Learned estimates of DFT results for materials that may not exist (not first-principles results):

With ML-r2SCAN, we obtain for Bi6UO12 (R-3) a shear modulus of 27.4 GPa. Calculations on PbBa8Sn3O16 (#3) with ML-r2SCAN+rVV10 yield a shear modulus of 50 GPa. With ML-r2SCAN+rVV10, we obtain for Ba3In2P4 (C2/c) a shear modulus of 23.9 GPa. With ML-r2SCAN, we obtain for CaLuMgPt (#216) a shear modulus of 25.4 GPa. With ML-r2SCAN, we obtain for Re2MoIr3 (#44) a shear modulus of 217 GPa. With ML-r2SCAN, we obtain for Ni2CuAg3 (#123) a shear modulus of 43.6 GPa. Calculations on LiNbMoH6 (#194) with ML-r2SCAN yield a shear modulus of 66 GPa. With ML-r2SCAN, we obtain for SrPtAuTe2 (#119) a shear modulus of 12.6 GPa. With ML-r2SCAN+rVV10, we obtain for BaMoS4 (#9) a shear modulus of 11.9 GPa. With ML-r2SCAN, we obtain for CoGe7 (#15) a shear modulus of 53 GPa. With ML-r2SCAN+rVV10, we obtain for RbInSe2 (I4/mcm) a shear modulus of 15.9 GPa. With ML-r2SCAN, we obtain for Nb4OsGa2 (R-3m) a shear modulus of 73 GPa.